Output of a DFT surrogate for materials that may not exist (not simulated directly).

SrSn0.5Ge0.5O3/K0.5Na0.5Ta0.25Nb0.75O3 heterostructure on a (001) SrTiO3 substrate | an ML model of a dielectric-dependent hybrid + SOC (remark: this method failed a lab check) | valence-band edge of the first layer above that of the second layer -0.21 eV
orthorhombic Ca3Sc2Ge21Ir12 in Fdd2, Ge and Sc on each other's sites, charge: 0 | ML-r2SCAN | formation energy of a pair of neighbouring anti-site defects 1.85 eV
monoclinic Zn2O(SO4) in C2/m | ML-r2SCAN | ε(0) 9.4
In0.375Ga0.625As/In0.3125Al0.625Ga0.0625As on Si0.25Ge0.75(001) | ML-HSE06 + SOC (remark: this method failed a lab check) | valence-band edge of the first layer above that of the second layer 0.36 eV